crystal & space group & method & r2SCAN-calculated average linear thermal expansivity at T = 300 K [×10⁻⁶ K⁻¹] \\
\hline
CoNbTi$_2$C$_4$ & Pmma, No. 51 & ML-r2SCAN, quasi-harmonic to first order & 6.6 \\